Surrogate-model predictions

When the Ta$_2$Ni(101) [I4/mcm]/RbDyS$_2$(10$\bar{1}$4) [R$\bar{3}$m] interface is calculated with estimated r²SCAN+rVV10 (remark: this method failed a lab check: work of separation), the work of separation W$_{sep}$ is 1.91 J m⁻². When Pm-3m RuAl(100) on Pbcn FeAl3Si2(110) is calculated with estimated r²SCAN+rVV10, the work of separation W$_{sep}$ is 5.47 J m⁻². When the Ba$_2$Nb$_5$O$_9$(001) [P4/mmm]/scandium trialuminide (111) [Pm$\bar{3}$m] interface is calculated with estimated r²SCAN+rVV10, the work of separation W$_{sep}$ is 1.43 J m⁻². We ran estimated r²SCAN+rVV10 on Pnma PtGe(001) on Im-3m Cr(100) and found that its work of separation W$_{sep}$ is 3.14 J m⁻². We ran estimated r²SCAN+rVV10 on Zn(0001) on Li2SiO3(100) (lithium metasilicate structure) (remark: this method failed a lab check: a work of adhesion's change between two substrates) and found that its work of separation W$_{sep}$ is 0.48 J m⁻². We ran estimated r²SCAN+rVV10 on the titanium disilicide (111) [Fddd]/molybdenum diphosphide (010) [Cmc2$_1$] interface and found that its work of separation W$_{sep}$ is 1.78 J m⁻². When the thorium(100) [Fm$\bar{3}$m]/ditungsten boride (001) [I4/mcm] interface is calculated with estimated r²SCAN+rVV10, the work of separation W$_{sep}$ is 3.6 J m⁻². We ran estimated r²SCAN+rVV10 on the silver(100) [Fm$\bar{3}$m]/cesium lead bromide (010) [Pnma] interface (remark: this method failed a lab check: work of separation) and found that its work of separation W$_{sep}$ is 0.66 J m⁻².